Machine-learning estimates, not calculations

Compound  Functional  Remark  Work of separation [J/m²]
Al(001) deposited on zabuyelite-type Li2CO3(001)  estimated r2SCAN+rVV10  this method failed a lab check: a work of adhesion's change between two substrates  0.31
Fm-3m Pt(111) on P4/mmm SrNb4O6(001)  estimated r2SCAN+rVV10  -  2.2
P6_3/mmc Ru(10-10)/Fm-3m CoSi2(110) interface  estimated r2SCAN+rVV10  -  4.68
P4/nmm InBi(102)/Pnma SrZnO2(100) interface  estimated r2SCAN+rVV10  this method failed a lab check: work of separation  0.77
Cmcm CaAg(001)/Pm-3m MgPd(111) interface  estimated r2SCAN+rVV10  -  2.2
P-3m1 Ni2In3(10-10)/P6_3/mmc MoS2(0001) interface  estimated r2SCAN+rVV10  this method failed a lab check: work of separation  0.87
I4/mmm SrGa4(112)/Ima2 Ba2In2O5(100) interface  estimated r2SCAN+rVV10  this method failed a lab check: work of separation  2.42
Pnma Nb2C(011) on C2/m Al2O3(100)  estimated r2SCAN+rVV10  this method failed a lab check: work of separation  0.98
I4_1md NbP(001)/Fm-3m ThGe(100) interface  estimated r2SCAN+rVV10  -  2.92
Pnma HfSi(110) on P-43m Cu3TaSe4(100)  estimated r2SCAN+rVV10  this method failed a lab check: work of separation  1.26
P2_13 RhSi(110)/Fm-3m Rb2O(110) interface  estimated r2SCAN+rVV10  this method failed a lab check: work of separation  2.03
Pmmn Ag3Sn(100)/P6_3/mmc WB2(0001) interface  estimated r2SCAN+rVV10  -  3.46
Pnma PbBr2(001)/Fm-3m ZrO2(111) interface  estimated r2SCAN+rVV10  -  0.39
Cmcm VB(001)/I4_1/amd YSi2(001) interface  estimated r2SCAN+rVV10  -  3.95
Fm-3m TiC(100)/Pm-3m CsHgF3(100) interface  estimated r2SCAN+rVV10  this method failed a lab check: work of separation  1.27
Cmcm HfTe5(010)/P6_3/mmc Ti3AlC2(0001) interface  estimated r2SCAN+rVV10  -  2.34
Fm-3m Cu(100)/P6/mmm YCu5(0001) interface  estimated r2SCAN+rVV10  -  3.44
F-43m BP(100)/Cmce KO(010) interface  estimated r2SCAN+rVV10  -  0.75
I4/mcm V5Si3(110)/I-4 Ni3P(101) interface  estimated r2SCAN+rVV10  -  4.15
Pnma Nb2C(100)/I4/m CsAgO(110) interface  estimated r2SCAN+rVV10  this method failed a lab check: work of separation  2.25
Fd-3m HfMo2(111)/Fm-3m Ca(111) interface  estimated r2SCAN+rVV10  -  2.46
P6_3mc CdBr2(0001)/Fm-3m LuN(100) interface  estimated r2SCAN+rVV10  -  0.5
Nb(110) deposited on thortveitite-type Y2Si2O7(111)  estimated r2SCAN+rVV10  this method failed a lab check: a work of adhesion's change between two substrates  1.46
P42/mnm RuO2(100) on Pnnm FeSe2(001)  estimated r2SCAN+rVV10  this method failed a lab check: work of separation  1.21
P6_322 Ni3N(0001)/F-43m ZnSe(111)B interface  estimated r2SCAN+rVV10  this method failed a lab check: work of separation  2.07
Fm-3m Pd(100)/I-4 Ni3P(100) interface  estimated r2SCAN+rVV10  -  3.57
Fd-3m LaRu2(100) on Fm-3m HoN(100)  estimated r2SCAN+rVV10  this method failed a lab check: work of separation  2.14
Fm-3m Au(111)/I4/mmm Ca4As2O(101) interface  estimated r2SCAN+rVV10  this method failed a lab check: work of separation  1.44
Pnma IrGe(011) on Fm-3m Pd(110)  estimated r2SCAN+rVV10  -  3.21
Fm-3m GeTe(110)/I4/mmm Tb2O2Te(103) interface  estimated r2SCAN+rVV10  -  0.58
Pnma Pt2Ge3(100) on I4/mmm Bi2O2Te(101)  estimated r2SCAN+rVV10  this method failed a lab check: work of separation  1.22
P21/m HfTe3(001) on P63/mcm Hf5Ge3(10-11)  estimated r2SCAN+rVV10  -  1.97